Crystal & Symmetry & System & Method & Result \\
\hline
C12H8B2Br2O2 & P2, No. 3 & - & ML-HSE06 & predicted direct band gap 3.62 eV \\
monoclinic LaNbO4 (22-1) covered by trigonal SnSe2 (0001) & - & - & ML-r2SCAN+rVV10 with HSE06 band edges & conduction band offset ΔE_c (positive if lower in LaNbO4) -2.88 eV \\
PtFe2Ra3O9 & P63mc, No. 186 & - & ML-r2SCAN+U & highest spin moment in any atom-centred sphere 3.76 μ_B \\
RuSnYSr4BaO12 & P21/c, No. 14 & for T = 300 K & ML-r2SCAN & Λ_median of heat-carrying phonons 18.0 nm \\
Ga3IrNi2 & I222, No. 23 & - & ML-r2SCAN & R(633 nm) 53.2 % \\
PtTi3C & I4/mcm, No. 140 & - & ML-r2SCAN & absorptive part of the interband relative permittivity at 1 eV 33.5 \\
Ag2Zn2Ba6SbAs5 & P21, No. 4 & - & ML-r2SCAN+rVV10 & elastic modulus c11 77 GPa \\
Ba4PbZr3O12 & Im-3m & - & ML-r2SCAN & DOS effective mass m_d* of the conduction band 0.84 m_0 \\